However they are worded, all statements below give machine-learned estimates of the named method's results, not calculations or measurements. Some random noise has been added.

Result for the RuAl(110)/WC-ended W2C(110) (ζ-Fe2N structure) junction incorporating 1/2 ML of Si (remark: this method has passed no lab check, and failed one on pairs that react), ML-r2SCAN+rVV10 level, relaxed adhesion energy (work per area to split the interface, minimized over which surface keeps the impurity): 3.7 J/m².
For the W(110)/NaF(001) (rock salt structure) boundary decorated with 0.92 ML of P (remark: this method failed a lab check: a work of adhesion's change between two substrates), the relaxed separation work (lower of the values for leaving the impurity on the film or on the substrate) expected from ML-r2SCAN+rVV10 is 0.4 J/m2.
The relaxed separation energy per unit area for the Cr(110)/CaF2(111) (fluorite structure) boundary decorated with H impurities at 5.9e14 cm⁻² (remark: this method failed a lab check: a work of adhesion's change between two substrates), according to ML-r2SCAN+rVV10, is 0.45 J/m².
Turning to Ru(0001) on Ta2O5(100) (B-type pentoxide structure) with an amount of F equivalent to 0.38 ML where the two meet (remark: this method failed a lab check: a work of adhesion's change between two substrates), the ML-r2SCAN+rVV10 relaxed separation energy per unit area amounts to 1.4 J/m2.
Evaluating the interfacial work of separation for Cr(110) in contact with N-ended TaN(0001) (tungsten carbide structure) across an interface containing an amount of B equivalent to 1/2 ML (remark: not checked against measurements) with ML-r2SCAN gives about 3.1 J/m2.
For a film of Pb(111) on Ti-ended Mn5Si3-type Ti5Si3(10-11) with an amount of S equivalent to 1.25 ML at the interface (remark: not checked against measurements), the ML-r2SCAN interfacial work of separation (both surfaces relaxed, impurity retained by the one that binds it more strongly) is 0.5 J/m².
With ML-r2SCAN, the interfacial work of separation (both surfaces relaxed, impurity retained by the one that binds it more strongly) for a layer of Sn(100) on a substrate of niobium monoxide-type NbO(110) with F at a coverage of 2/3 ML sandwiched between them (remark: not checked against measurements) is 0.2 J/m².
Next is Cu(111)/anti-anatase-type Mo2N(001) with 7.4e14 atoms/cm² of Cl between film and substrate (remark: this method has passed no lab check, and failed one on pairs that react), where ML-r2SCAN+rVV10 puts the interfacial work of separation at 0.88 J/m2.
[ML-r2SCAN] The interfacial work of separation for W(110) in contact with C-ended W2C(110) (ζ-Fe2N structure) across an interface containing S at 0.41 monolayer coverage (remark: not checked against measurements) is 0.8 J/m2.
We consider Sn(100) on LiF(001) (rock salt structure) with Cl at an areal density of 7.0 nm^-2 where the two meet (remark: this method failed a lab check: a work of adhesion's change between two substrates), for which the ML-r2SCAN+rVV10 work of separation (relaxed separated slabs minus the joined interface, per unit area, with the impurity on its preferred side) is 0.3 J/m2.
For B-type pentoxide-type Ta2O5(110) covered first with 13.6 atoms of O per square nanometre and then with Ir(001) (remark: not checked against measurements), the relaxed film-substrate work of separation expected from ML-r2SCAN is 0.1 J/m².
The entry for Os(0001) on HfO2(101) (tetragonal zirconia structure) with S at an areal density of 4.5 nm^-2 trapped beneath the film (remark: this method failed a lab check: a work of adhesion's change between two substrates) records the ML-r2SCAN+rVV10 relaxed interfacial work of separation as 0.4 J/m2.
This section concerns an overlayer of Pb(001) on RhSi(110) (FeSi structure) with 9.7 atoms of N per square nanometre at the buried interface (remark: not checked against measurements), whose relaxed separation work (lower of the values for leaving the impurity on the film or on the substrate) in ML-r2SCAN is 0.7 J/m².
For A-type sesquioxide-type La2O3(0001) coated with Mo(110), with a sheet density of 5.6e14 C atoms per cm² at the boundary (remark: this method failed a lab check: a work of adhesion's change between two substrates), the work of separation after relaxation expected from ML-r2SCAN+rVV10 is about 1.4 J/m2.
ML-r2SCAN interfacial work of separation (both surfaces relaxed, impurity retained by the one that binds it more strongly) for an overlayer of Nb(110) on TiO2-ended cubic perovskite-type BaTiO3(001) with N at a coverage of 0.58 ML at the buried interface (remark: not checked against measurements): about 1.88 J/m².
In ML-r2SCAN+rVV10, the interfacial work of separation (both surfaces relaxed, impurity retained by the one that binds it more strongly) associated with the K(110)-on-Ta2C(01-11) (anti-CdI2 structure) interface carrying 8.2e14 atoms/cm² of C (remark: this method has passed no lab check, and failed one on pairs that react) is 1.8 J/m2.
The interfacial work of separation that ML-r2SCAN assigns to Tl(0001) on β-gallia-type Ga2O3(100) with 13.5 atoms/nm² of S between them (remark: not checked against measurements) is 0.07 J/m2.
